Surrogate-model predictions

With ML-estimated HSE06, we obtain for a single Fe atom replacing Zr as a nearest neighbour of In substituting for Zr in m-ZrO2 an energy released by the reaction Fe_Zr(-1) + In_Zr(-1) → Fe_Zr–In_Zr(-2) of -0.12 eV.
With surrogate HSE06, we obtain for the nearest-neighbour configuration of S occupying one N site and Ta substituting for Si in β-Si3N4 a Fermi-level-dependent binding energy at mid-gap of -0.36 eV.